BaPt2O6(0001) surface [P-31m] | ML-r2SCAN | work function 3.26 eV